Predictions of a model fitted to DFT for materials that may not exist (not calculations).

| formula | method | remark | valence band offset (β-Ga2O3 relative to β-Al0.25Ga1.75O3) [eV] |
|---|---|---|---|
| β-Ga2O3/β-Al0.25Ga1.75O3 on β-Al1.5In0.5O3(001) | an ML model of a dielectric-dependent hybrid + SOC | this method failed a lab check | 0.0 |